# Neural-network predictions for real and hypothetical materials

SrCa3Sb8S24 in R-3
functional: ML-DFT (r2SCAN)
Tr(κ_L)/3 of the isotopically pure material at 300 K (BTE, r2SCAN functional): 0.72 W/m-K

CsCuS2 in Cmcm, T = 300 K
functional: ML-DFT (r2SCAN)
lattice contribution to thermal conductivity in the isotopically pure limit: 1.88 W/m-K

KV2AsO8 in C2/m, temperature: 300
functional: ML-DFT (r2SCAN)
Tr(κ_L)/3 of the isotopically pure material at 300 K (BTE, r2SCAN functional): 1.78 W/m-K

Sr3Se2S in P-4m2, T = 300 K
functional: ML-r2SCAN+rVV10
lattice contribution to thermal conductivity in the isotopically pure limit: 8.1 W/m-K

Cs10Ba2Na6Th3Sn4Se20 in C2/m, T = 300 K
functional: ML-r2SCAN+rVV10
lattice contribution to thermal conductivity in the isotopically pure limit: 0.60 W/m-K

SnGeP2O7 in C2/c, T = 300 K
functional: ML-DFT (r2SCAN)
lattice contribution to thermal conductivity in the isotopically pure limit: 1.18 W/m-K

Ba5OS4 in C2/m, T = 300 K
functional: ML-r2SCAN+rVV10
lattice contribution to thermal conductivity in the isotopically pure limit: 2.20 W/m-K

LiBiHf2O6 in C2/c
functional: ML-DFT (r2SCAN)
Tr(κ_L)/3 of the isotopically pure material at 300 K (BTE, r2SCAN functional): 2.35 W/m-K

LiHg2InTe4 in P1
functional: ML-DFT (r2SCAN)
Tr(κ_L)/3 of the isotopically pure material at 300 K (BTE, r2SCAN functional): 0.70 W/m-K

Ba2Sn3O8 in P63mc, T = 300 K
functional: ML-DFT (r2SCAN)
lattice contribution to thermal conductivity in the isotopically pure limit: 4.0 W/m-K

Ga4GeS4 in Pa-3, at 300 K
functional: ML-DFT (r2SCAN)
lattice contribution to thermal conductivity in the isotopically pure limit: 9.6 W/m-K

La3Ag3As4 in I-43d
functional: ML-DFT (r2SCAN)
Tr(κ_L)/3 of the isotopically pure material at 300 K (BTE, r2SCAN functional): 1.45 W/m-K

Gd5Ru2O12 in C2/m, T = 300 K
functional: ML-DFT (r2SCAN)
lattice contribution to thermal conductivity in the isotopically pure limit: 10.3 W/m-K

InAl4Sb5 in Cmc21, temperature: 300
functional: ML-r2SCAN+rVV10
Tr(κ_L)/3 of the isotopically pure material at 300 K (BTE, r2SCAN functional): 17.5 W/m-K

Hg2GeSe4 in I-4
functional: ML-r2SCAN+rVV10
Tr(κ_L)/3 of the isotopically pure material at 300 K (BTE, r2SCAN functional): 1.07 W/m-K

Ag2AlBSe4 in I-4
functional: ML-DFT (r2SCAN)
Tr(κ_L)/3 of the isotopically pure material at 300 K (BTE, r2SCAN functional): 0.70 W/m-K

NiV2Mo2O10 in P1, T = 300 K
functional: ML-r2SCAN+U
lattice contribution to thermal conductivity in the isotopically pure limit: 5.4 W/m-K

W24N47Br in P1, T = 300 K
functional: ML-DFT (r2SCAN)
lattice contribution to thermal conductivity in the isotopically pure limit: 5.7 W/m-K

RbSeO2Cl in P21/m, temperature: 300
functional: ML-r2SCAN+rVV10
Tr(κ_L)/3 of the isotopically pure material at 300 K (BTE, r2SCAN functional): 0.86 W/m-K

Ba2YGaTe5 in Cmc21
functional: ML-r2SCAN+rVV10
Tr(κ_L)/3 of the isotopically pure material at 300 K (BTE, r2SCAN functional): 1.38 W/m-K

BaGa12O19 in Cmmm, T = 300 K
functional: ML-DFT (r2SCAN)
lattice contribution to thermal conductivity in the isotopically pure limit: 4.7 W/m-K

YSbSe3 in R3m, at 300 K
functional: ML-r2SCAN+rVV10
lattice contribution to thermal conductivity in the isotopically pure limit: 2.55 W/m-K

MgZrMoO6 in P42nm, T = 300 K
functional: ML-DFT (r2SCAN)
lattice contribution to thermal conductivity in the isotopically pure limit: 3.3 W/m-K

Nd4MnOSe6 in P63mc, T = 300 K
functional: ML-DFT (r2SCAN)
lattice contribution to thermal conductivity in the isotopically pure limit: 0.55 W/m-K